Task: estimate the ML-r2SCAN meta-GGA result for Ta2O3F3 (R-3m).
Answer: shear modulus 76 GPa